Properties predicted by machine learning for real and hypothetical materials (not calculations).

[ML-r2SCAN+rVV10 with HSE06 band edges] Pb (001) bonded to LaAlO₃ (101̄4): n-type Schottky barrier = 1.46 eV
[ML-r2SCAN] ZrCoGe (Pnma), (100) facet: workfunction = 2.91 eV
[ML-r2SCAN] LaMgGa₂ (Pnma), (010) facet: workfunction = 3.45 eV
[ML-r2SCAN] Gd₂MgO₄ (Cmce) (remark: without LO-TO splitting): highest Γ-point phonon frequency = 699 1/cm
[ML-r2SCAN+rVV10 with HSE06 band edges] AlO (R-3m), interstitial H, in the growth that favours it most (remark: further charges may be stable): midgap formation energy = 1.49 eV
[ML-r2SCAN+rVV10] cubic C (111) covered by Tc (101̄0), fit 2 (remark: this method failed a lab check): work of separation = 6.07 J/m^2
[ML-r2SCAN with HSE06's shift] non-crystalline SiHfBOx (Si:Hf:B = 49:44:7) (remark: a learned potential made the glass; this method failed a lab check): predicted optical band gap (Tauc) = 6.05 eV
[ML-HSE06] non-crystalline Sr-Si-Y-O-N (cation ratio Sr:Si:Y = 42:31:27, N/(N+O) = 0.36) (remark: a learned potential made the glass): predicted E_g (with band tails) = 3.27 eV
[ML-r2SCAN] Ru (P63/mmc), dilute Ca solute: heat of solution ΔH_sol from the pure element = 2.90 eV
[ML-r2SCAN with hybrid band edges] Hf₀.₉Ga₀.₁O₁.₉₅ on GaN (remark: a learned potential made the glass; this method failed a lab check): E_c(insulator) - E_c(semiconductor) = 1.82 eV
[ML-HSE06 + SOC] interface of GaSb with In₀.₃₁₂₅Al₀.₆₂₅Ga₀.₀₆₂₅As₀.₃₇₅Sb₀.₆₂₅, strained to In₀.₃₁₂₅Ga₀.₆₈₇₅Sb (001) (remark: this method failed a lab check): E_c(second layer) - E_c(first layer) = 0.23 eV
[ML-r2SCAN with HSE06 band edges] YPO₄ (I4₁/amd), substitutional Tb on the Y site, in the growth that favours it most (remark: further charges may be stable): midgap formation energy = 0.07 eV
[ML-r2SCAN] Ce₉Al₃Zn₃Ga₇ (P1̄): shear elastic modulus = 37.5 GPa
[ML-r2SCAN+rVV10] Ag2ZnCoTe3 (Pm): predicted band gap = 0.09 eV
[ML-r2SCAN+U+rVV10] Y₂V₂Ge₃O₁₂ (I4₁/acd): shear elastic modulus = 80 GPa
[ML-r2SCAN] Sc₃FeAl₃Si₂ (P6̄2m), Al–Fe antisite pair, charge: 0: energy cost of swapping two nearby atoms = 1.41 eV